## SnTiSr2O6 (C2/m, monoclinic)
ML-DFT-r2SCAN results
CBM effective mass: 1.41 m_e

## AuIn5Se8 (C2)
ML-r2SCAN+rVV10 results
effective mass of a hole (m*h): 0.85 m_e

## non-crystalline Hf38Sn31Te31 (at.%)
ML-r2SCAN+rVV10 results
remark: a learned potential made the glass
mass density (ρ): 8.82 g cm⁻³

## monoclinic Ba2Bi2O5 (10-1) covered by cubic MgTe2 (110)
ML-r2SCAN+rVV10 with HSE06 band edges results
Ev(MgTe2) - Ev(Ba2Bi2O5): 1.13 eV

## P4Se5 (P21/m, monoclinic)
ML-DFT-r2SCAN results
high-frequency dielectric constant ε∞ (r2SCAN): 6.28

## hexagonal AuSn (10-10)/tetragonal AgGaS2 (110) Schottky contact
ML-r2SCAN+rVV10 with HSE06 band edges results
remark: this method failed a lab check
n-type Schottky barrier: 0.96 eV

## Cu4CdZnGe2S8 (P-1, triclinic)
ML-DD-RSH-CAM with spin-orbit coupling results
estimated bandgap: 2.23 eV

## amorphous Si57Mg34Y9 oxide
ML-r2SCAN+rVV10 results
remark: a learned potential made the glass
formation energy relative to the pure elements: -3.07 eV/atom